Sr(10-11) on a TiGa3(101) substrate was studied in ML-r2SCAN+rVV10 (remark: this method failed a lab check), where its ideal work of separation equals 1.9 J/m².
KN3(100) on a ThSiO4(110) substrate was studied in ML-r2SCAN+rVV10 (remark: this method failed a lab check), where its ideal work of separation equals 0.8 J/m².
Within ML-r2SCAN+rVV10, F-43m InAs(110) on R3c Ag3AsS3(11-20) (remark: this method failed a lab check) is found to have an ideal work of separation of 0.7 J/m².
PdGe(101) on a Ba2Nb5O9(001) substrate was studied in ML-r2SCAN+rVV10 (remark: this method failed a lab check), where its ideal work of separation equals 1.3 J/m².
Within ML-r2SCAN+rVV10, TiB2(10-12) on a Zn2SnO4(001) [spinel (100)] substrate (remark: this method failed a lab check) is found to have an ideal work of separation of 3.4 J/m².
Within ML-r2SCAN+rVV10, FeAl3Si2(001) on a LaLuO3(100) substrate (remark: this method failed a lab check) is found to have an ideal work of separation of 1.9 J/m².
InI(001) on a KI(100) substrate was studied in ML-r2SCAN+rVV10 (remark: this method failed a lab check), where its ideal work of separation equals 0.3 J/m².
Within ML-r2SCAN+rVV10, ZrTe5(010) on a SnF4(001) substrate, coincidence cell 2 (remark: this method failed a lab check) is found to have an ideal work of separation of 0.2 J/m².